Estimates, from a fitted model

Columns: ML-estimated band gap [eV]; ML-estimated volume per atom [Å³]; ML-estimated Hill shear modulus [GPa]
Tl$_{2}$Bi$_{3}$Te$_{7}$I, 0.43, 34.5, 14.3
Rb$_{0.3}$Na$_{0.7}$AsSe$_{2}$, 1.91, 27.8, 10.0
Rb$_{2}$SnBr$_{0.14}$Cl$_{5.86}$, 4.28, 28.9, 6.5
Na$_{4}$ZrZn$_{8}$Se$_{10}$S$_{2}$, 2.31, 23.7, 17.2
Zn$_{3}$EuFe$_{4}$O$_{12}$, 1.00, 10.25, 80
Al0.04Cr1.96KLaO8, 2.49, 14.98, 20.5
Ag$_{3}$Cd$_{2}$Ga$_{3}$S$_{8}$, 2.42, 22.3, 19.9
Cs$_{2}$Nb$_{4}$Se$_{0.01}$O$_{10.99}$, 3.48, 15.93, 45.5
Gd$_{0.93}$Eu$_{0.07}$H$_{3}$O$_{3}$, 5.64, 9.00, 31.5
Sm$_{0.8}$Y$_{0.2}$N, 1.36, 15.62, 102
Sr8Y10Ga12O41, 4.82, 12.60, 76
Sr4LiW2N7, 2.47, 16.25, 42.5
La$_{0.34}$Y$_{0.66}$H$_{3}$, 2.30, 10.22, 48.8
Ga$_{1.94}$Sc$_{0.06}$O$_{3}$, 5.06, 10.47, 80
Sr$_{3}$N$_{2}$, 0.99, 22.8, 27.1
Cs$_{0.62}$Rb$_{0.38}$SnI$_{3}$, 1.39, 44.3, 7.1